Surrogate-model predictions (not simulated directly):

BaIrWO6 [P-31c] was studied in ML-DFT (r2SCAN) (remark: without LO-TO splitting), where its highest zone-center phonon frequency equals 758 cm-1.
cesium zirconate [Cmcm] was studied in ML-PBE0 (remark: without LO-TO splitting), where its highest zone-center phonon frequency equals 724 cm-1.
CuCaCrF7 [P2/c] was studied in ML-r2SCAN+U (remark: without LO-TO splitting), where its highest zone-center phonon frequency equals 619 cm-1.
CsRb2CoO2 [I4/mmm] was studied in ML-DFT (r2SCAN) (remark: without LO-TO splitting), where its highest zone-center phonon frequency equals 708 cm-1.
CaGa4O7 [Pmn21] was studied in ML-DFT (r2SCAN) (remark: without LO-TO splitting), where its highest zone-center phonon frequency equals 809 cm-1.
AgAlSi3O8 [P-1] was studied in ML-DFT (r2SCAN) (remark: without LO-TO splitting), where its highest zone-center phonon frequency equals 1182 cm-1.
ordered SnTe0.5Se0.5 [Pm] was studied in ML-r2SCAN+rVV10 (remark: without LO-TO splitting), where its highest zone-center phonon frequency equals 148 cm-1.
Within ML-DFT (r2SCAN), SrAg2GeSe4 [I222] (remark: without LO-TO splitting) is found to have a highest zone-center phonon frequency of 277 cm-1.
Within ML-DFT (r2SCAN), Ca6Ir2C9O3 [I-42m] (remark: without LO-TO splitting) is found to have a highest zone-center phonon frequency of 1899 cm-1.
CsGaSn2S6 [Cc] was studied in ML-HSEsol (remark: without LO-TO splitting), where its highest zone-center phonon frequency equals 417 cm-1.
Zn2Si2As3Sb [C2] was studied in ML-DFT (r2SCAN) (remark: without LO-TO splitting), where its highest zone-center phonon frequency equals 399 cm-1.
Within ML-r2SCANh, CaSmMgTaO6 [P21] (remark: without LO-TO splitting) is found to have a highest zone-center phonon frequency of 798 cm-1.
Within ML-r2SCAN+U, Ti2MnGaIr2O9 [P-1] (remark: without LO-TO splitting) is found to have a highest zone-center phonon frequency of 715 cm-1.
Sr2Pt2SeSO12 [P-1] was studied in ML-DFT (r2SCAN) (remark: without LO-TO splitting), where its highest zone-center phonon frequency equals 949 cm-1.
Within ML-PBEsol+U, LiCePd8O10 [Pmma] (remark: without LO-TO splitting) is found to have a highest zone-center phonon frequency of 635 cm-1.
Ba5Ti4FeWO15 [P21/c] was studied in ML-r2SCAN+U (remark: without LO-TO splitting), where its highest zone-center phonon frequency equals 754 cm-1.